Nb7B4Se4 in #71, neutral boron monovacancy (VB), B-rich by ML-r2SCAN meta-GGA → E_f 2.37 eV
Mg3TiVN5 in #4, neutral nitrogen monovacancy (v_N), N-rich by ML-r2SCAN meta-GGA → E_f 3.15 eV
copper strontium tin selenide (SrCu2SnSe4) in #40, neutral copper monovacancy (VCu), Cu-rich by ML-r2SCAN meta-GGA → E_f 0.27 eV
MnPd3In2 in P4/mmm, neutral Mn vacancy, Mn-rich by ML-r2SCAN meta-GGA → E_f 1.07 eV